Estimated by a model fitted to DFT

crystal & system & functional & binding energy of the complex formed via Na_Zr(-3) + W_Si(+1) → Na_Zr–W_Si(-2) [eV] \\
\hline
zircon-type ZrSiO4 & Na on Zr's site next to W on Si's site & surrogate HSE06 & 1.32 \\